ML-HSE06 + SOC predicts that the InAs/Ga0.0625Al0.9375P heterojunction (substrate: InP0.75Sb0.25(001)) (remark: this method failed a lab check) has a barrier height for electrons going from the first layer to the second layer of 0.5 eV. ML-HSE06 + SOC gives Si0.875Ge0.125/Cd0.625Mg0.375S on Si0.75Ge0.25(001) (remark: this method failed a lab check) a barrier height for electrons going from the first layer to the second layer of 0.0 eV. ML-HSE06 + SOC predicts that the GaSb0.3125As0.6875/In0.3125Ga0.6875As0.125P0.8125Sb0.0625 heterojunction (substrate: GaAs(001)) (remark: this method failed a lab check) has a barrier height for electrons going from the first layer to the second layer of 0.1 eV. ML-HSE06 + SOC predicts that the Ga0.4375Al0.5625Sb/GaSb0.6875As0.3125 heterojunction (substrate: In0.75Al0.25As(110)) (remark: this method failed a lab check) has a barrier height for electrons going from the first layer to the second layer of -0.4 eV. ML-HSE06 + SOC predicts that the GaSb0.875As0.125/Ga0.4375Al0.5625P heterojunction (substrate: GaP(001)) (remark: this method failed a lab check) has a barrier height for electrons going from the first layer to the second layer of 0.1 eV. ML-HSE06 + SOC predicts that Ge/AlAs0.9375P0.0625 on GaAs(001) (remark: this method failed a lab check) has a barrier height for electrons going from the first layer to the second layer of -0.1 eV. ML-HSE06 + SOC gives the Ga0.75In0.25N/In0.125Al0.5Ga0.375N heterojunction (substrate: ZnO(0001)) (remark: this method failed a lab check) a barrier height for electrons going from the first layer to the second layer of 0.8 eV. ML-HSE06 + SOC gives the InP/In0.5625Al0.25Ga0.1875As heterojunction (substrate: GaAs(001)) (remark: this method failed a lab check) a barrier height for electrons going from the first layer to the second layer of 0.0 eV. ML-HSE06 + SOC predicts that the InAs/ZnTe0.5625Se0.4375 heterojunction (substrate: InP(110)) (remark: this method failed a lab check) has a barrier height for electrons going from the first layer to the second layer of 1.0 eV. ML-HSE06 + SOC gives the Ga0.375Al0.625P/In0.3125Al0.6875As0.9375P0.0625 heterojunction (substrate: InP(001)) (remark: this method failed a lab check) a barrier height for electrons going from the first layer to the second layer of 0.5 eV. ML-HSE06 + SOC gives the In0.625Al0.375As0.75Sb0.25/Cd0.8125Hg0.1875Se heterojunction (substrate: InP(001)) (remark: this method failed a lab check) a barrier height for electrons going from the first layer to the second layer of -0.7 eV. ML-HSE06 + SOC predicts that the AlSb0.625As0.375/GaAs heterojunction (substrate: In0.3125Ga0.6875As(001)) (remark: this method failed a lab check) has a barrier height for electrons going from the first layer to the second layer of -0.4 eV. ML-HSE06 + SOC predicts that GaAs/GaAs0.25P0.75 on InP(001) (remark: this method failed a lab check) has a barrier height for electrons going from the first layer to the second layer of 0.2 eV. ML-HSE06 + SOC predicts that In0.5Ga0.5As0.5625Sb0.4375/In0.6875Ga0.3125As0.1875Sb0.8125 on AlAs0.8125Sb0.1875(001) (remark: this method failed a lab check) has a barrier height for electrons going from the first layer to the second layer of 0.0 eV. ML-HSE06 + SOC predicts that the In0.5625Al0.125Ga0.3125As/Ga0.8125In0.1875As heterojunction (substrate: InP0.6875Sb0.3125(001)) (remark: this method failed a lab check) has a barrier height for electrons going from the first layer to the second layer of 0.0 eV. ML-HSE06 + SOC predicts that the Cd0.5625Zn0.4375Se/Al0.375In0.625As heterojunction (substrate: InP(001)) (remark: this method failed a lab check) has a barrier height for electrons going from the first layer to the second layer of 0.2 eV.